Machine-learning estimates, not calculations

According to ML-predicted HSE06, Bi on C's site next to O on C's site in 4H-SiC (P63mc) has a binding energy (positive if they attract) (Fermi level at mid-gap) of 0.29 eV.
At the ML-HSE06 level, As on O's site next to P on Hf's site in HfO2 (Pca21) (remark: shallow levels aren't counted) shows a transition level above valence band (+6/+4) of 1.47 eV.